According to ML-r2SCAN, orthorhombic AuAg6Ge (Amm2, #38) has a mean linear thermal expansion at 300 K of 22.1 ppm/K.
According to ML-r2SCAN, the CrNb/a-HfO2 interface, interfacial oxygen 4.5 nm⁻² (remark: a learned potential made the glass) has a unrelaxed work of separation of 3.17 J/m².
According to ML-r2SCAN+rVV10 with HSE06 band edges, the orthorhombic magnesium silicon nitride (100)/scheelite-type hafnium germanate (001) interface has a valence offset (film less substrate) of 1.87 eV.
According to ML-r2SCAN with HSE06's shift, glassy B21.2Si14.5Bi1.5O62.9 (remark: a learned potential made the glass; this method failed a lab check) has an estimated Tauc gap of 6.35 eV.